| formula | symmetry | method | static k value |
|---|---|---|---|
| AgTa₂O₆ | C2/m, No. 12 | ML-PBEsol+U | 27.3 |
| MgGeHfO₅ | C2/c, No. 15 | ML-r²SCAN | 17.4 |
| Zn2SnS4 | I-42m | ML-HSEsol | 8.3 |
| Li₁₂Zn₆Sb₄P₂S₃ | R3m, No. 160 | ML-r²SCAN and r²SCAN+rVV10 | 16.9 |